Values estimated by a neural network for materials that may not exist:

ML-r²SCAN run on amorphous Al69La22Si9 oxide (remark: a learned potential made the glass) finished: formation energy = -3.27 eV/atom
ML-r²SCAN run on non-crystalline (SiO2)0.844(Y2O3)0.087(La2O3)0.069 (remark: a learned potential made the glass) finished: formation energy = -3.14 eV/atom
ML-r²SCAN run on amorphous Si40Ta40Sr20 oxynitride with 16% N (remark: a learned potential made the glass) finished: formation energy = -2.71 eV/atom
ML-r²SCAN run on non-crystalline (La2O3)0.324(SiO2)0.621(Ta2O5)0.055 (remark: a learned potential made the glass) finished: formation energy = -3.35 eV/atom
ML-r²SCAN run on non-crystalline (SiO2)0.642(Ta2O5)0.212(MgO)0.145 (remark: a learned potential made the glass) finished: formation energy = -2.93 eV/atom
ML-r²SCAN run on amorphous Ti53As47 oxynitride with 37% N (remark: a learned potential made the glass) finished: formation energy = -1.74 eV/atom
ML-r²SCAN run on non-crystalline (SiO2)0.75(Ta2O5)0.2(Y2O3)0.05 (remark: a learned potential made the glass) finished: formation energy = -2.99 eV/atom
ML-r²SCAN+D3 run on amorphous Sb5Si10Te61Se24 (remark: a learned potential made the glass) finished: formation energy = -0.02 eV/atom
ML-r²SCAN run on non-crystalline Si0.84Sc0.16O1.126N0.53 (remark: a learned potential made the glass) finished: formation energy = -2.34 eV/atom
ML-r²SCAN+D3 run on non-crystalline Al8Sb11Te81 (at.%) (remark: a learned potential made the glass) finished: formation energy = 0.00 eV/atom
ML-r²SCAN run on non-crystalline (MgO)0.617(Al2O3)0.228(Ta2O5)0.114(SiO2)0.04 (remark: a learned potential made the glass) finished: formation energy = -2.99 eV/atom
ML-r²SCAN run on amorphous Ac64Ge36 oxynitride with 12% N (remark: a learned potential made the glass) finished: formation energy = -2.76 eV/atom
ML-r²SCAN+D3 run on amorphous Si11Sb7Te61As21 (remark: a learned potential made the glass) finished: formation energy = 0.05 eV/atom
ML-r²SCAN run on non-crystalline Ta0.55Y0.45O1.025N0.683 (remark: a learned potential made the glass) finished: formation energy = -2.42 eV/atom
ML-r²SCAN+D3 run on non-crystalline Si8As51Sb8Se33 (at.%) (remark: a learned potential made the glass) finished: formation energy = -0.04 eV/atom
ML-r²SCAN run on non-crystalline Si0.54Ta0.46O1.282N0.632 (remark: a learned potential made the glass) finished: formation energy = -2.20 eV/atom
ML-r²SCAN+D3 run on non-crystalline Sb19Se27S54 (at.%) (remark: a learned potential made the glass) finished: formation energy = 0.00 eV/atom
ML-r²SCAN run on amorphous Si68Sc26Ta6 oxide (remark: a learned potential made the glass) finished: formation energy = -3.09 eV/atom
ML-r²SCAN run on non-crystalline (SiO2)0.742(Al2O3)0.176(La2O3)0.082 (remark: a learned potential made the glass) finished: formation energy = -3.08 eV/atom
ML-r²SCAN+D3 run on amorphous Si8As4Se58Te30 (remark: a learned potential made the glass) finished: formation energy = -0.03 eV/atom
ML-r²SCAN run on amorphous Si55Pr33La12 oxide (remark: a learned potential made the glass) finished: formation energy = -3.29 eV/atom
ML-r²SCAN+D3 run on non-crystalline Y15Sb20S65 (at.%) (remark: a learned potential made the glass) finished: formation energy = -0.66 eV/atom
ML-r²SCAN run on non-crystalline (Al2O3)0.439(MgO)0.245(SiO2)0.245(TiO2)0.072 (remark: a learned potential made the glass) finished: formation energy = -3.06 eV/atom
ML-r²SCAN run on amorphous Y54Al30Ti9Si7 oxide (remark: a learned potential made the glass) finished: formation energy = -3.46 eV/atom